Values estimated by a neural network for real and hypothetical materials (not calculations):

crystal, space group, system, theory, remark, result
FrAgCdBr4, P21/m, -, ML-HSE06, -, estimated energy gap 3.4 eV
SrCd2I6, "C2/m, No. 12", -, ML-r2SCAN+rVV10, -, heat of formation -1.1 eV/atom
"KTaO3/SrZrO3, coherently strained to (001)-oriented SrHf0.75Ti0.25O3", -, -, an ML model of a dielectric-dependent hybrid with spin–orbit coupling, this method failed a lab check, VBM of KTaO3 relative to SrZrO3 0.4 eV
non-crystalline Zr0.37Sc0.27Si0.23Ge0.13O1.86, -, -, ML-r2SCAN with HSE06's shift, a learned potential made the glass; this method failed a lab check, estimated Tauc gap 5.5 eV
HfTa2Co2CuInSn2(0 0 1) surface, "Amm2, No. 38", -, ML-r²SCAN, -, *NH3 adsorption energy ΔE from r2SCAN -1.3 eV
Ca2Ru3B5, "C2, No. 5", -, ML-r²SCAN, -, heat of formation -0.4 eV/atom
AcAs3O6, "P1, No. 1", -, ML-r2SCAN+U, -, bulk modulus B0 30 GPa
non-crystalline Si0.45Sc0.38Al0.17O1.72, -, -, an ML model of a learned potential, -, density ρ 2.9 g/cm^3
La2Rh3Si(1 1 1) surface, "Pmm2, No. 25", -, ML-RPBE, -, adsorption energy of CO calculated with the RPBE functional -1.8 eV
Co2VSi, Fm-3m, (221) surface, ML-r²SCAN, -, surface energy per unit area 2.6 J/m²
LiZnBr3, "Pm-3m, No. 221", -, ML-r2SCAN+rVV10, -, estimated energy gap 2.0 eV
Y2IrAlH12, "I-42d, No. 122", -, ML-r²SCAN, -, elastic shear modulus 36 GPa
Sr9Y2Ge6O24, "R-3, No. 148", -, ML-HSE06, -, estimated energy gap 5.5 eV
amorphous Ge31As18Te43Se8, -, -, ML-r2SCAN+D3, a learned potential made the glass, formation energy 0.1 eV/atom
MgV2Fe3O9, "P1, No. 1", 300 K, ML-r²SCAN, -, phonon thermal conductivity of the isotopically pure crystal 6 W/mK
Ni2PdMnGe2, P4mm, -, ML-r²SCAN, -, elastic shear modulus 44 GPa
"InxAl1−xP (x = 0.5625)/AlxGa1−xAs (x = 0.9375), coherently strained to (110)-oriented GaAs", -, -, ML-HSE06 with spin–orbit coupling, this method failed a lab check, VBM of In0.5625Al0.4375P relative to Al0.9375Ga0.0625As -0.2 eV
pseudobrookite-type Ga2TiO5, -, -, ML-r²SCAN, -, ε_elec from r2SCAN 4.4
Y4CuZn2Al, R-3m, -, ML-r2SCAN+rVV10, -, estimated energy gap 0.0 eV
"GaAs1−xPx (x = 0.9375)/GaAs, coherently strained to (001)-oriented GaP", -, -, ML-HSE06 with spin–orbit coupling, this method failed a lab check, CBM of GaAs relative to GaAs0.0625P0.9375 -0.1 eV
Ba8ZnN2, "C2/m, No. 12", -, ML-r²SCAN, -, intraband plasma energy at the r2SCAN level 1.3 eV
LiTl3Os2Mg2Zn2S10(1 3 1) surface, "C222, No. 21", -, ML-r²SCAN, -, surface energy per unit area 0.4 J/m²
CoRuF6, "I-43m, No. 217", -, ML-r2SCAN+U, -, conduction-band effective mass 21 m_0
YMnO3, Pnma, (121) surface, ML-r²SCAN, -, O adsorption energy (r2SCAN) 1.2 eV